Estimates for ideal, clean interfaces

surrogate r2SCAN+rVV10 gives Fd-3m YIr2(110) on P21/m ZrS3(001) (remark: this method failed a lab check: work of separation) a work of separation per unit area of 2.2 J/m2.
surrogate r2SCAN+rVV10 gives a film of Im-3m Na(100) on I-42d CdSnAs2(110) (remark: this method failed a lab check: work of separation) a work of separation per unit area of 1.2 J/m2.
surrogate r2SCAN+rVV10 predicts that Pm-3m LaCd(110) on I4/mmm In(110) has a work of separation per unit area of 1.7 J/m2.
surrogate r2SCAN+rVV10 gives a film of Fm-3m PbTe(110) on Pnnm CaBr2(110) a work of separation per unit area of 0.3 J/m2.
surrogate r2SCAN+rVV10 predicts that a film of R-3c InBO3(10-14) on P6_3mc CdSe(11-20) has a work of separation per unit area of 0.4 J/m2.
surrogate r2SCAN+rVV10 gives a film of P4/mmm CoPt(001) on P-3m1 Tm2O2S(0001) (remark: this method failed a lab check: work of separation) a work of separation per unit area of 2 J/m2.
surrogate r2SCAN+rVV10 gives a film of I4/mcm Fe2B(001) on Fm-3m Cu(111) a work of separation per unit area of 3.7 J/m2.
surrogate r2SCAN+rVV10 predicts that I4/mmm In(001) on Im-3m Na(100) has a work of separation per unit area of 0.9 J/m2.